All values below are estimates from a machine-learned model of what the named method would give, not calculations or measurements. Some random noise has been added.

The defect-pair binding energy obtained with ML-HSE06 for an extra Zn atom between lattice sites and Ag on the Si sublattice on neighbouring sites in Si (remark: all defects neutral) is 1.8 eV.
For a system consisting of the complex formed when interstitial Cu joins a vacant site bordered by three Bi in substitutional positions in germanium, the ML-HSE06 neutral-interstitial binding energy is 1.7 eV.
Result for a pair of adjacent defects in silicon comprising substitutional vanadium and Cu occupying one Si site (remark: all defects neutral), ML-HSE06 level, pair binding energy: 2.06 eV.
Modelling Ru on the Si sublattice and substitutional Zn in adjacent positions in the Si lattice with ML-HSE06, one finds that the binding energy (energy released when two neutral defects form a neutral pair) is 0.37 eV.
ML-HSE06 | an extra H atom between lattice sites held at the Te4V cluster in Si (Fd-3m) | trapping energy (energy released when the neutral cluster binds one more neutral interstitial) | about 1.04 eV
As for a vacancy decorated with one C on adjacent substitutional sites in germanium with interstitial Ni attached, the neutral-interstitial binding energy with ML-HSE06 comes out at about 3.4 eV.
Question: For a defect pair in germanium with Sb at a site normally held by Ge next to C at an interstitial site (remark: all defects neutral), what is the defect-pair binding energy in ML-HSE06? Answer: 0.6 eV.
For the binding energy for one O atom in an interstitial position and substitutional N on the Ge site side by side in SiGe (F-43m) (remark: all defects neutral), the ML-HSE06 value is 2.03 eV.
At the ML-HSE06 level, the pair binding strength (energy by which the neutral pair lies below its separate neutral constituents) for Br substituting for Ge and one Ru atom in an interstitial position on neighbouring sites in SiGe is 2.0 eV.
The ML-HSE06 result for the defect binding energy (pair and separate parts all uncharged, positive means bound) of Cu occupying one Ge site and the Zr interstitial on neighbouring sites in SiGe is 2.4 eV.
Turning to substitutional O on the Ge site directly beside Fe on the Ge sublattice in Ge, the ML-HSE06 neutral-state binding energy amounts to about 1.3 eV.
For reference, the ML-HSE06 pairing energy (isolated neutral defects minus neutral pair, positive if bound) for a single Te atom replacing Ge as a nearest neighbour of N at an interstitial site in germanium is about 1.3 eV.
We consider Al substituting for Ge as a nearest neighbour of substitutional Cr on the Ge site in Ge, for which the ML-HSE06 binding energy (drop in energy from two distant neutral defects to one neutral pair) is -0.1 eV.
For the complex formed when one W atom in an interstitial position joins a complex of one vacancy and three Sb on adjoining lattice sites in Ge, we find the ML-HSE06 attachment energy (one extra neutral interstitial joining a neutral cluster, positive if bound) to be about 2.25 eV.
Result for interstitial Au held at a vacancy whose nearest neighbours include one N in germanium, ML-HSE06 level, interstitial binding energy (relative to the existing neutral cluster and a distant neutral interstitial, positive if bound): 4.2 eV.
Checked the ML-HSE06 incremental binding energy (separate cluster and interstitial minus the combined complex, all neutral) for Cl at an interstitial site held at a vacancy with two Sb on neighbouring lattice sites in germanium and got 2.9 eV.
